These notes report only estimates from a machine-learned model of what the named methods would give, not calculations or measurements. Some random noise has been added.

Evaluating the binding energy of the complex (neutral defects, positive if bound) for Ru on Ge's site next to interstitial Au in zinc-blende SiGe (F-43m, an ordered alloy) with ML-HSE06 gives about 1.3 eV.
Note that the ML-HSE06 Eb for neutral pair from neutral constituents (positive means attraction) for the F(i)–Fe(Si) pair in diamond cubic Si (Fd-3m, #227) is 1.2 eV.
ML-HSE06 puts the binding energy (positive if they attract) (between neutral defects) for a Nb substitutional adjacent to a Bi substitutional in diamond-cubic germanium (Fd$\bar{3}$m, No. 227) at 0.82 eV.
Evaluating the complex binding energy for neutral pair from neutral constituents (positive if bound) for W on Si's site next to interstitial C in diamond cubic Si (Fd-3m) with ML-HSE06 gives 2.9 eV.
